Key facts about CuBi₂O₆
• ML-estimated band gap: 1.3 eV
Key facts about KCuSn0.94Hf0.06Se3
• ML-estimated band gap: 1.6 eV
Key facts about Tl2Zn3S5.26Si0.74O18
• ML-estimated band gap: 6.3 eV
Key facts about Er1.97Pr0.03SiO5
• ML-estimated band gap: 6.5 eV